Q: What does ML-r²SCAN give for monoclinic Ni3InSc3N3 (Pm)?
A: The room-temperature resistivity is 31.3 micro-ohm cm.

Task: estimate the ML-HSE06 result for Hg2Cd2SSe3 (Pc).
Answer: predicted Eg 0.78 eV

Task: estimate the ML-r²SCAN result for the (131) surface of Y5AgSe4 (C2/m).
Answer: *H2O adsorption energy ΔE from r2SCAN -0.86 eV

Task: estimate the ML-PBEsol result for rhombohedral Hf2SbSe2 (R-3m).
Answer: predicted Eg 0.00 eV

Task: estimate the ML-r²SCAN+rVV10 result for Ti(0001) on MgWO4(010) (wolframite structure) (remark: this method failed a lab check).
Answer: ideal work of separation (W_sep) 2.49 J/m2

Q: What does ML-r²SCAN give for tetragonal Tc2CrCa2O12 (P-4m2)?
A: The shear modulus of elasticity is 16.3 GPa.

Task: estimate the ML-r²SCAN+rVV10 result for bilayer BiOI (remark: this method failed a lab check).
Answer: interfacial work of separation 0.270 J/m2

Task: estimate the ML-r²SCAN+rVV10 result for amorphous In31Ga22Te20Se27 (remark: a learned potential made the glass).
Answer: Young's modulus 38.0 GPa

Q: What does ML-r²SCAN+rVV10 with HSE06 band edges give for substitutional As on the S site in monoclinic Cr2SrS4 (P21/m) (remark: further charges may be stable)?
A: The trap level Et − Ev (0/−) is 0.99 eV.

Task: estimate the ML-r²SCAN+rVV10 with HSE06 band edges result for a trigonal AgScSe2(0001)/rhombohedral Bi2Te3(0001) heterostructure.
Answer: valence band offset of AgScSe2 with respect to Bi2Te3 0.99 eV

Q: What does ML-r²SCAN give for tetragonal WTiCa7N8 (P42/m)?
A: The electron effective mass is 1.07 m_0.

Q: What does ML-r²SCAN give for monoclinic MgNa7P15 (C2/m) (remark: without LO-TO splitting)?
A: The highest-frequency Γ mode without LO–TO splitting is 487 cm^-1.

Q: What does ML-DD-RSH-CAM give for substitutional Sn on the Bi site in orthorhombic Ca2BiO6As (Cmc21) (remark: further charges may be stable)?
A: The trap level Et − Ev (+/0) is 2.92 eV.

Q: What does ML-r²SCAN give for a (001) slab of tetragonal Ti2TlO2 (I4/mmm)?
A: The work function is 4.06 eV.

Q: What does ML-r²SCAN give for tetragonal Ru5Nb4Sc (P4/mmm)?
A: The free-carrier plasma frequency is 4.09 eV.

Task: estimate the ML-HSE06 result for a (001) slab of monoclinic PuNa2Se2S (C2/m) (from the bulk band edges).
Answer: IP 4.60 eV

Q: What does ML-r²SCAN+rVV10 with HSE06 band edges give for orthorhombic Mo2C(010) on cubic SnF3(100) (remark: this method failed a lab check)?
A: The electron Schottky barrier is 1.27 eV.

Task: estimate the ML-r²SCAN result for tetragonal Rh2TaSc (P4/mmm).
Answer: E_f -0.71 eV atom⁻¹

Task: estimate the ML-r²SCAN+rVV10 result for orthorhombic Pr2BaSe4 (Pnma).
Answer: mh 0.90 m_0

Task: estimate the ML-r²SCAN result for amorphous Ti44C56 (remark: a learned potential made the glass).
Answer: mass density 4.75 g/cm^3

Q: What does ML-r²SCAN give for a (112) slab of orthorhombic Mg2CaBa8 (Immm)?
A: The γ_surf is 0.37 J/m2.

Q: What does ML-r²SCAN+rVV10 give for amorphous W65Si25B10 oxide (remark: a learned potential made the glass)?
A: The Young's modulus is 39.1 GPa.

Task: estimate the ML-r²SCAN+rVV10 result for the Al–Cd antisite pair in rhombohedral Cd3Al3Hf2YTe3 (R3m) (charge: 0).
Answer: formation energy of a pair of neighbouring anti-site defects 0.14 eV

Task: estimate the ML-r²SCAN on a learned potential's paths result for Ru vacancy (v_{Ru}) diffusion in tetragonal Ru2CoZrSi (P4/mmm) (path: the easiest).
Answer: migration energy barrier 2.81 eV